Estimates for ideal, clean interfaces

1. P-6m2 WN(10-10) on C2/m CoGe(001): ML-estimated r²SCAN+rVV10 work of separation 2.32 J/m²
2. P4/nmm Ta2Se(001) on I41/amd Zr9S2(001): ML-estimated r²SCAN+rVV10 work of separation 1.64 J/m²
3. TaAs(101)/BaSiF$_{6}$(11$\bar{2}$0) interface: ML-estimated r²SCAN+rVV10 (remark: this method failed a lab check: work of separation) work of separation 0.28 J/m²
4. PbI$_{2}$(0001)/MoSe$_{2}$(0001) interface: ML-estimated r²SCAN+rVV10 work of separation 0.22 J/m²